Approximate values from a learned model for possibly hypothetical materials.

ML-GGA-PBEsol gives zirconium carbide in Fm$\bar{3}$m an intrinsic resistivity at 300 K of 16.5 μΩ·cm.
ML-r²SCAN predicts that Y2RhAg in Fm-3m has an intrinsic resistivity at 300 K of 14.9 μΩ·cm.
ML-GGA-PBEsol predicts that TaV$_2$N in C2/m has an intrinsic resistivity at 300 K of 25.7 μΩ·cm.
ML-r²SCAN gives Ba$_2$Pd$_2$Zn$_{15}$ in R$\bar{3}$m an intrinsic resistivity at 300 K of 41.4 μΩ·cm.
ML-r²SCAN predicts that Ca$_2$NiCuN in P4/mmm has an intrinsic resistivity at 300 K of 14.1 μΩ·cm.
ML-PBEsol with spin–orbit coupling predicts that K6Hf12N17 in P2/m has an intrinsic resistivity at 300 K of 47 μΩ·cm.
ML-r²SCAN gives TbCr2CP in Cmcm an intrinsic resistivity at 300 K of 58 μΩ·cm.
ML-r²SCAN predicts that VFe$_6$Si$_6$ in Immm has an intrinsic resistivity at 300 K of 87 μΩ·cm.
ML-r²SCAN predicts that Y$_3$ZrO in Pm$\bar{3}$m has an intrinsic resistivity at 300 K of 81 μΩ·cm.
ML-r²SCAN predicts that Y3Ir2 in P-3m1 has an intrinsic resistivity at 300 K of 25.6 μΩ·cm.
ML-r²SCAN gives Sr$_2$CoAgGe$_2$ in Amm2 an intrinsic resistivity at 300 K of 78 μΩ·cm.
ML-GGA-PBEsol predicts that Ti$_9$CrSi$_4$B$_4$C in Pm has an intrinsic resistivity at 300 K of 48 μΩ·cm.